Values estimated by a neural network for materials that may not exist:

Q: What does ML-r²SCAN give for an orthorhombic VNi2(0 3 1) slab (#71)?
A: The workfunction is 4.9 eV.